Estimates for ideal, clean interfaces

| compound | method | remark | result |
|---|---|---|---|
| Sr(111) on Si3N4(10−10) (β-silicon nitride structure) | ML-estimated r2SCAN+rVV10 | this method failed its lab check | separation work 1.4 J/m2 |
| cubic FeNi3(110) grown on face-centered cubic Al(111) | ML-estimated r2SCAN+rVV10 | - | ideal work of separation (W_sep) 4.4 J/m2 |